Rough figures, taken from calculations and perturbed at random

* SiC in F-43m, B_C-V_C pair carrying total charge +1, 3C: approximate HSE06 activation energy for migration (in all three dimensions) 5.53 eV
* wurtzite GaN, B_Ga substitutional defect with Mn occupying one Ga site as its nearest neighbour: approximate HSE06 binding energy (positive if they attract) (B_Ga(0) + Mn_Ga(+2) → B_Ga–Mn_Ga(+2)) 0.33 eV